# Machine-learning estimates for materials that may not exist (not first-principles results)

Calculations on the Al₀.₃₇₅Ga₀.₆₂₅N–ZnO heterointerface, pseudomorphic on AlN(0001) with ML-HSE06 with spin–orbit coupling (remark: this method failed a lab check) yield an electron barrier from the first layer into the second of -0.9 eV. With ML-HSE06 with spin–orbit coupling, we obtain for the Si₀.₃₇₅Ge₀.₆₂₅–Si₀.₇₅Ge₀.₂₅ heterointerface, pseudomorphic on Si₀.₉₃₇₅Sn₀.₀₆₂₅(001) (remark: this method failed a lab check) an electron barrier from the first layer into the second of -0.2 eV.